ML estimates for materials that may not exist.

With ML-DFT (r2SCAN), we obtain for CSi(10-10) [P63mc, hexagonal] (from the bulk band edges) an ionization potential (IP) of 5.7 eV.

With ML-r2SCAN+U, we obtain for SrMn2Si2O7(011) [P212121, orthorhombic] (from the bulk band edges) an ionization potential (IP) of 4.9 eV.

Calculations on the (110) surface of In2SnTe [I-42d] (from the bulk band edges) with ML-r2SCAN+rVV10 yield an ionization potential (IP) of 4.6 eV.

Calculations on cubic dicalcium silicide(111) (from the bulk band edges) with ML-hybrid DFT (HSE06) yield an ionization potential (IP) of 2.9 eV.

With ML-hybrid DFT (HSE06), we obtain for NaOsCl6(001) [P42/m, tetragonal] (from the bulk band edges) an ionization potential (IP) of 8.1 eV.

With ML-DFT (r2SCAN), we obtain for RbMgVO4(110) [F-43m, cubic] (from the bulk band edges) an ionization potential (IP) of 7.4 eV.

Calculations on Ruddlesden-Popper SrNdCoO4(110) [I4mm, tetragonal] (from the bulk band edges) with ML-hybrid DFT (HSE06) (remark: 4f levels left out) yield an ionization potential (IP) of 6.6 eV.

Calculations on Mg4B2S6O25(0001) [P-3, trigonal] (from the bulk band edges) with ML-r2SCAN+U yield an ionization potential (IP) of 8.8 eV.

With ML-hybrid DFT (HSE06), we obtain for MgFeHfVO6(2-1-16) [R3, rhombohedral] (from the bulk band edges) an ionization potential (IP) of 6.0 eV.

With ML-hybrid DFT (HSE06), we obtain for LiCa3N24(100) [I4mm, tetragonal] (from the bulk band edges) an ionization potential (IP) of 6.6 eV.

Calculations on Be5SiP2(100) [I-4m2, tetragonal] (from the bulk band edges) with ML-hybrid DFT (HSE06) yield an ionization potential (IP) of 4.9 eV.

With ML-DFT (r2SCAN), we obtain for AgZn2InS4(001) [I-42m, tetragonal] (from the bulk band edges) an ionization potential (IP) of 5.7 eV.

Calculations on SrHgS2(10-2) [P1, triclinic] (from the bulk band edges) with ML-hybrid DFT (HSE06) yield an ionization potential (IP) of 5.7 eV.

Calculations on the (110) surface of Li4Al3Ge3O12Br [P-43n] (from the bulk band edges) with ML-hybrid DFT (HSE06) yield an ionization potential (IP) of 8.5 eV.

With ML-hybrid DFT (HSE06), we obtain for the (131) surface of Sr11Sb4Te5 [Cc] (from the bulk band edges) an ionization potential (IP) of 3.9 eV.

Calculations on boron sulfide(001) [C2, monoclinic] (from the bulk band edges) with ML-r2SCAN+rVV10 yield an ionization potential (IP) of 6.2 eV.

With ML-r2SCAN+rVV10, we obtain for YPTe2S2(110) [P-1, triclinic] (from the bulk band edges) an ionization potential (IP) of 5.8 eV.

Calculations on Pd2SnS6(20-1) [C2/m, monoclinic] (from the bulk band edges) with ML-hybrid DFT (HSE06) yield an ionization potential (IP) of 6.5 eV.

Calculations on the (100) surface of Nd3Br3Cl2O3 [P21/c] (from the bulk band edges) with ML-hybrid DFT (HSE06) (remark: 4f levels left out) yield an ionization potential (IP) of 7.8 eV.

With ML-DFT (r2SCAN), we obtain for RbAuF6(11-20) [R-3, rhombohedral] (from the bulk band edges) an ionization potential (IP) of 9.6 eV.

With ML-hybrid DFT (HSE06), we obtain for ordered BeAlCu2Se0.5S3.5(210) [C2, monoclinic] (from the bulk band edges) an ionization potential (IP) of 6.2 eV.

Calculations on Sr2ScAl7O14(111) [C2/c, monoclinic] (from the bulk band edges) with ML-DFT (r2SCAN) yield an ionization potential (IP) of 6.3 eV.

Calculations on MgAu2S4(311) [Fd-3m, cubic] (from the bulk band edges) with ML-hybrid DFT (HSE06) yield an ionization potential (IP) of 6.6 eV.

Calculations on the (20-1) surface of Ca6Be9V10O40 [C2/c] (from the bulk band edges) with ML-hybrid DFT (HSE06) yield an ionization potential (IP) of 8.5 eV.